Estimates, from a fitted model

Columns: ML-estimated heat of formation [eV/atom]; ML-estimated melting point [kelvins]; ML-estimated H_V [GPa]; ML-estimated Debye temperature θ_D [K]
Ni3Bi, -0.02 1200 3.35 250
Er2P, -1.21 2100 4.10 280
Co5P2Se12, -0.37 1100 4.11 260
Na5Ir, 0.10 570 0.60 170
SeF4, -1.68 250 1.07 180
Mg2Ag, -0.14 860 1.83 290
Re0.5Pt0.5, -0.17 2600 4.48 380
TiNi2 (Fd-3m, No. 227), -0.36 1500 7.8 440